Surrogate-model predictions

I4/mmm Ca4Bi2O(001) on P4/mmm K2PdCl4(001); ML-estimated r2SCAN+rVV10; work of separation: 0.63 J/m²
PrMg(100)/ScNi2(100) stack; ML-estimated r2SCAN+rVV10; work of separation: 2.81 J/m²
Pm-3m VTc(110) on P4/mmm Ba2Nb5O9(001); ML-estimated r2SCAN+rVV10; work of separation: 2.02 J/m²
HfSi2(001)/TiSi2(010) (Cmcm) stack; ML-estimated r2SCAN+rVV10; work of separation: 3.16 J/m²